According to an ML model of a dielectric-dependent hybrid + SOC, the PbHfₓGe₁₋ₓO₃ (x = 0.25)/YScₓIn₁₋ₓO₃ (x = 0.75) heterojunction on Ba₀.₅Sr₀.₅Zr₀.₅Ti₀.₅O₃(001) (remark: this method failed a lab check) has a valence band offset ΔEv (positive if lower in YSc₀.₇₅In₀.₂₅O₃) of 0.79 eV.
According to an ML model of a dielectric-dependent hybrid + SOC, the NaSbO₃/Sr₀.₅Pb₀.₅Zr₀.₂₅Ti₀.₇₅O₃ heterojunction on BaSnO₃(001) (remark: this method failed a lab check) has a valence band offset ΔEv (positive if lower in Sr₀.₅Pb₀.₅Zr₀.₂₅Ti₀.₇₅O₃) of -1.18 eV.
At the ML model of a dielectric-dependent hybrid + SOC level, YScO3/NaTa0.5Sb0.5O3 on SrTiO3(001) (remark: this method failed a lab check) shows a valence band offset ΔEv (positive if lower in NaTa₀.₅Sb₀.₅O₃) of 0.57 eV.
According to an ML model of a dielectric-dependent hybrid + SOC, the PbSnO₃/LaAlₓIn₁₋ₓO₃ (x = 0.5) heterojunction on BiScO₃(001) (remark: this method failed a lab check) has a valence band offset ΔEv (positive if lower in LaAl₀.₅In₀.₅O₃) of 0.65 eV.
According to an ML model of a dielectric-dependent hybrid + SOC, the NaSbO₃/BaZrₓHf₁₋ₓO₃ (x = 0.75) heterojunction on BaHf₀.₇₅Ti₀.₂₅O₃(001) (remark: this method failed a lab check) has a valence band offset ΔEv (positive if lower in BaZr₀.₇₅Hf₀.₂₅O₃) of 0.00 eV.
According to an ML model of a dielectric-dependent hybrid + SOC, β-Al1.5In0.5O3/β-Al0.5Ga1.5O3 on β-AlGaO3(001) (remark: this method failed a lab check) has a valence band offset ΔEv (positive if lower in β-Al₀.₅Ga₁.₅O₃) of -0.17 eV.
According to an ML model of a dielectric-dependent hybrid + SOC, the SrTiO₃/KₓNa₁₋ₓNbO₃ (x = 0.5) heterojunction on SrTiO₃(001) (remark: this method failed a lab check) has a valence band offset ΔEv (positive if lower in K₀.₅Na₀.₅NbO₃) of 0.25 eV.
At the ML model of a dielectric-dependent hybrid + SOC level, the KTaO₃/YLuO₃ heterojunction on La₀.₅Y₀.₅Sc₀.₅Lu₀.₅O₃(001) (remark: this method failed a lab check) shows a valence band offset ΔEv (positive if lower in YLuO₃) of -0.24 eV.
According to an ML model of a dielectric-dependent hybrid + SOC, the β-(AlₓGa₁₋ₓ)₂O₃ (x = 0.375)/β-(AlₓGa₁₋ₓ)₂O₃ (x = 0.75) heterojunction on β-Al₀.₅Ga₁.₅O₃(010) (remark: this method failed a lab check) has a valence band offset ΔEv (positive if lower in β-Al₁.₅Ga₀.₅O₃) of 0.15 eV.
According to an ML model of a dielectric-dependent hybrid + SOC, Ba0.5Sr0.5ZrO3/NaSbO3 on Ba0.5Sr0.5TiO3(001) (remark: this method failed a lab check) has a valence band offset ΔEv (positive if lower in NaSbO₃) of 0.29 eV.
At the ML model of a dielectric-dependent hybrid + SOC level, the PbHfₓGe₁₋ₓO₃ (x = 0.75)/BaTiO₃ heterojunction on CaTiO₃(001) (remark: this method failed a lab check) shows a valence band offset ΔEv (positive if lower in BaTiO₃) of 0.70 eV.
According to an ML model of a dielectric-dependent hybrid + SOC, the SrₓCa₁₋ₓHfO₃ (x = 0.5)/AgNbO₃ heterojunction on BaSn₀.₂₅Ti₀.₇₅O₃(001) (remark: this method failed a lab check) has a valence band offset ΔEv (positive if lower in AgNbO₃) of -1.27 eV.
According to an ML model of a dielectric-dependent hybrid + SOC, the BaₓSr₁₋ₓZrO₃ (x = 0.5)/BaHfₓSn₁₋ₓO₃ (x = 0.75) heterojunction on NdScO₃(001) (remark: this method failed a lab check) has a valence band offset ΔEv (positive if lower in BaHf₀.₇₅Sn₀.₂₅O₃) of 0.06 eV.
At the ML model of a dielectric-dependent hybrid + SOC level, the SrSnₓGe₁₋ₓO₃ (x = 0.75)/NaSbO₃ heterojunction on SrTiO₃(001) (remark: this method failed a lab check) shows a valence band offset ΔEv (positive if lower in NaSbO₃) of 0.33 eV.
According to an ML model of a dielectric-dependent hybrid + SOC, the β-Al₀.₂₅In₀.₂₅Ga₁.₅O₃/β-AlGaO₃ heterojunction on β-Al₁.₅In₀.₅O₃(001) (remark: this method failed a lab check) has a valence band offset ΔEv (positive if lower in β-AlGaO₃) of 0.11 eV.
At the ML model of a dielectric-dependent hybrid + SOC level, KNbO3/BaZrO3 on KTa0.5Sb0.5O3(001) (remark: this method failed a lab check) shows a valence band offset ΔEv (positive if lower in BaZrO₃) of 0.29 eV.
According to an ML model of a dielectric-dependent hybrid + SOC, the SrₓCa₁₋ₓTiO₃ (x = 0.5)/SrSnₓTi₁₋ₓO₃ (x = 0.5) heterojunction on La₀.₅Y₀.₅ScO₃(001) (remark: this method failed a lab check) has a valence band offset ΔEv (positive if lower in SrSn₀.₅Ti₀.₅O₃) of 0.57 eV.
At the ML model of a dielectric-dependent hybrid + SOC level, the BaₓPb₁₋ₓSnO₃ (x = 0.5)/BaSnO₃ heterojunction on PbSnO₃(001) (remark: this method failed a lab check) shows a valence band offset ΔEv (positive if lower in BaSnO₃) of 0.53 eV.
According to an ML model of a dielectric-dependent hybrid + SOC, the CaZrₓHf₁₋ₓO₃ (x = 0.5)/PbZrₓSn₁₋ₓO₃ (x = 0.5) heterojunction on PbZr₀.₅Sn₀.₅O₃(001) (remark: this method failed a lab check) has a valence band offset ΔEv (positive if lower in PbZr₀.₅Sn₀.₅O₃) of -1.04 eV.
At the ML model of a dielectric-dependent hybrid + SOC level, the KNbₓSb₁₋ₓO₃ (x = 0.75)/KNbO₃ heterojunction on PbZrO₃(001) (remark: this method failed a lab check) shows a valence band offset ΔEv (positive if lower in KNbO₃) of -0.14 eV.
At the ML model of a dielectric-dependent hybrid + SOC level, SrSnO3/Sr0.5Ca0.5SnO3 on La0.5Y0.5ScO3(001) (remark: this method failed a lab check) shows a valence band offset ΔEv (positive if lower in Sr₀.₅Ca₀.₅SnO₃) of 0.03 eV.
At the ML model of a dielectric-dependent hybrid + SOC level, the LaYO₃/BiLuO₃ heterojunction on Sr₀.₅Pb₀.₅ZrO₃(001) (remark: this method failed a lab check) shows a valence band offset ΔEv (positive if lower in BiLuO₃) of -0.92 eV.
At the ML model of a dielectric-dependent hybrid + SOC level, the CaHfₓSn₁₋ₓO₃ (x = 0.75)/SrSnO₃ heterojunction on YLuO₃(001) (remark: this method failed a lab check) shows a valence band offset ΔEv (positive if lower in SrSnO₃) of 0.17 eV.
According to an ML model of a dielectric-dependent hybrid + SOC, SrZr0.25Sn0.75O3/Ba0.5Pb0.5TiO3 on SrTiO3(001) (remark: this method failed a lab check) has a valence band offset ΔEv (positive if lower in Ba₀.₅Pb₀.₅TiO₃) of -1.70 eV.
According to an ML model of a dielectric-dependent hybrid + SOC, β-Al0.75Ga1.25O3/β-Al0.25In0.25Ga1.5O3 on β-Al0.5Ga1.5O3(010) (remark: this method failed a lab check) has a valence band offset ΔEv (positive if lower in β-Al₀.₂₅In₀.₂₅Ga₁.₅O₃) of -0.02 eV.
According to an ML model of a dielectric-dependent hybrid + SOC, the β-AlInₓGa₁₋ₓO₃ (x = 0.5)/β-Al₁.₂₅In₀.₅Ga₀.₂₅O₃ heterojunction on β-Al₀.₂₅In₀.₂₅Ga₁.₅O₃(010) (remark: this method failed a lab check) has a valence band offset ΔEv (positive if lower in β-Al₁.₂₅In₀.₅Ga₀.₂₅O₃) of 0.09 eV.
According to an ML model of a dielectric-dependent hybrid + SOC, the β-Al₀.₂₅In₀.₂₅Ga₁.₅O₃/β-(InₓGa₁₋ₓ)₂O₃ (x = 0.125) heterojunction on β-Al₀.₇₅Ga₁.₂₅O₃(010) (remark: this method failed a lab check) has a valence band offset ΔEv (positive if lower in β-In₀.₂₅Ga₁.₇₅O₃) of 0.05 eV.
At the ML model of a dielectric-dependent hybrid + SOC level, β-AlGaO3/β-Al0.75In0.25GaO3 on β-Al1.25Ga0.75O3(001) (remark: this method failed a lab check) shows a valence band offset ΔEv (positive if lower in β-Al₀.₇₅In₀.₂₅GaO₃) of -0.15 eV.
At the ML model of a dielectric-dependent hybrid + SOC level, the KTaO₃/KₓAg₁₋ₓSbO₃ (x = 0.5) heterojunction on GdScO₃(001) (remark: this method failed a lab check) shows a valence band offset ΔEv (positive if lower in K₀.₅Ag₀.₅SbO₃) of -0.65 eV.
At the ML model of a dielectric-dependent hybrid + SOC level, the β-(InₓGa₁₋ₓ)₂O₃ (x = 0.125)/β-(AlₓGa₁₋ₓ)₂O₃ (x = 0.375) heterojunction on β-Al₀.₇₅Ga₁.₂₅O₃(001) (remark: this method failed a lab check) shows a valence band offset ΔEv (positive if lower in β-Al₀.₇₅Ga₁.₂₅O₃) of 0.11 eV.
At the ML model of a dielectric-dependent hybrid + SOC level, the β-Al₁.₂₅In₀.₂₅Ga₀.₅O₃/β-AlInₓGa₁₋ₓO₃ (x = 0.5) heterojunction on β-Al₁.₅In₀.₂₅Ga₀.₂₅O₃(010) (remark: this method failed a lab check) shows a valence band offset ΔEv (positive if lower in β-AlIn₀.₅Ga₀.₅O₃) of -0.13 eV.
According to an ML model of a dielectric-dependent hybrid + SOC, the SrZrₓSn₁₋ₓO₃ (x = 0.25)/LaGaₓSc₁₋ₓO₃ (x = 0.25) heterojunction on SrTiO₃(001) (remark: this method failed a lab check) has a valence band offset ΔEv (positive if lower in LaGa₀.₂₅Sc₀.₇₅O₃) of -0.72 eV.